Machine-learning estimates, not calculations

At the ML-predicted r²SCAN+rVV10 level, fcc Al(111) on a cubic CoAl(100) substrate shows a separation work of 5.74 J m⁻².

At the ML-predicted r²SCAN+rVV10 level, Pm-3m TmTl(111) on Fm-3m Pb(111) shows a separation work of 1.56 J m⁻².

According to ML-predicted r²SCAN+rVV10, tetragonal Pd<sub>4</sub>Se(100) on a fcc Ag(111) substrate has a separation work of 2.94 J m⁻².

According to ML-predicted r²SCAN+rVV10, Au(111) on a VN(110) (rock salt type) substrate (remark: this method has passed no lab check, and failed one on pairs that react) has an ideal work of separation (W<sub>sep</sub>) of 2.08 J m⁻².